Learned estimates of DFT results for known or invented materials.

With ML-r2SCAN+U and HSE06, we obtain for orthorhombic VWSi4F11 (Pna2_1) a maximum longitudinal piezoelectric coefficient d33* of 10.0 pC/N.
With ML-r2SCAN+U, we obtain for Sr2Ag2MnF12 (P-1) a vl of 4.06 km s⁻¹.
Calculations on Ag(111) (Fm-3m) on top of La2Zr2O7(110) (Fd-3m) with ML-r2SCAN+rVV10 yield a d_min (film–substrate) of 2.35 Å.
With ML-r2SCAN+rVV10, we obtain for monoclinic SnCd14Se16 (Cm) a ρ of 5.56 g/cc.
With ML-r2SCAN shifted to the HSE06 gap, we obtain for triclinic GaAg2BO4 (P-1) a long-wavelength index of refraction of 2.01.
Calculations on BaBAsO5 (P3221) with ML-r2SCAN yield a (k_t²)_max of 0.07 %.
With ML-r2SCAN, we obtain for triclinic V4ZrPrPS9 (P-1) a spacing of the two lowest conduction bands in the spin channel of the CBM of 0.05 eV.
With ML-r2SCAN, we obtain for tetragonal Ga2SiV12S24 (I4_1/a) a net spin moment of 0.352 μB per atom.
Calculations on monoclinic Mo2Sc4C3As3 (C2/c) with ML-r2SCAN yield a ρ0 × λ of 36.7 ×10⁻¹⁶ Ω m².
With ML-HSE06, we obtain for CsI (Pm-3m) an optical anisotropy Δn of 0.000.
Calculations on Sr3TeO6 (P21/c) with ML-r2SCAN yield a cohesive energy per atom with spin-orbit coupling (SOC) of 5.01 eV per atom.
With ML-r2SCAN, we obtain for tetragonal Zn8GaGePt (P4/n) a cohesive energy per atom with spin-orbit coupling (SOC) of 2.22 eV per atom.